{"formula": "BaSr3Ti4O12 (barium strontium titanium oxide)", "sg": "#123", "case": "vacancy-mediated Ba self-diffusion, ion charge: 2, path: the easiest", "xc": "ML-HSE06 on a learned potential's paths", "barrier height for migration [eV]": 4.7}
{"formula": "junction between CdSe and Hg0.125Cd0.8125Mg0.0625S0.4375Se0.5625, (110) orientation, at the in-plane lattice constant of CdTe", "xc": "ML-HSE06+SOC", "remark": "this method failed a lab check", "valence band discontinuity ΔEv (positive if higher in CdSe) [eV]": 0.0}